Estimates from a network trained on simulations:

Fe4Co8O7F15 (Cc) by ML-r2SCAN+U and HSE06 -> total (electronic + ionic) dielectric constant 9.0
RbFrS4O12 (P4/m) by ML-r²SCAN -> total (electronic + ionic) dielectric constant 5.21